According to ML-r2SCAN, SrMnSbF (P4/nmm) has an elastic tensor component C11 of 99 GPa.
According to ML-r²SCAN+rVV10, BaSb2Te4 (P21/c) has an elastic tensor component C11 of 42 GPa.
According to ML-r2SCAN, Sc4ZnCuAl2 (R-3m) has an elastic tensor component C11 of 173 GPa.
According to ML-r²SCAN+U, MnAu2F8 (P21/c) has an elastic tensor component C11 of 46 GPa.
According to ML-r2SCAN, Mg3NiSi3Ge2 (P-62m) has an elastic tensor component C11 of 135 GPa.
At the ML-r2SCAN level, RaZn2Sn2B4O13 (P3c1) shows an elastic tensor component C11 of 273 GPa.
At the ML-r2SCAN level, MgPt3Ga3 (R-3) shows an elastic tensor component C11 of 213 GPa.
At the ML-r2SCAN level, potassium metaphosphate (Amm2) shows an elastic tensor component C11 of 71 GPa.
According to ML-r²SCAN+rVV10, InAl2P3 (Cmc21) has an elastic tensor component C11 of 144 GPa.
At the ML-r²SCAN+rVV10 and r²SCAN level, BaLaCuTe2S (Cmcm) shows an elastic tensor component C11 of 87 GPa.
At the ML-r2SCAN level, Sr10La3Zn2Cu12O27 (I41/acd) shows an elastic tensor component C11 of 226 GPa.
According to ML-r2SCAN, Lu2HfMg4Ga2 (Cmcm) has an elastic tensor component C11 of 101 GPa.
At the ML-r2SCAN level, AgBiF4 (C2/c) shows an elastic tensor component C11 of 88 GPa.
According to ML-r²SCAN+rVV10, La4AsS3 (Pm-3m) has an elastic tensor component C11 of 194 GPa.
At the ML-r2SCAN level, Ta3Cu4Ge4 (Immm) shows an elastic tensor component C11 of 266 GPa.
At the ML-r2SCAN level, Pd2Mo3 (I4/mmm) shows an elastic tensor component C11 of 417 GPa.
According to ML-r2SCAN, Hf3Zr3AlTe2 (P-62m) has an elastic tensor component C11 of 180 GPa.
According to ML-r2SCAN, AlP3PbCl4 (P-1) has an elastic tensor component C11 of 38 GPa.
At the ML-r2SCAN level, InMo6Se8 (R-3) shows an elastic tensor component C11 of 63 GPa.
According to ML-r2SCAN, FeORu (I4/mmm) has an elastic tensor component C11 of 334 GPa.
At the ML-r²SCAN+rVV10 level, GaTi2Sb4 (C2/m) shows an elastic tensor component C11 of 130 GPa.
According to ML-r2SCAN, Rh3Al4 (I4/mmm) has an elastic tensor component C11 of 288 GPa.
At the ML-r²SCAN+U+rVV10 level, cadmium chloride (R-3m) shows an elastic tensor component C11 of 66 GPa.
At the ML-r²SCAN+rVV10 level, Ti2V3Cu9AgTe16 (Fd-3m) shows an elastic tensor component C11 of 78 GPa.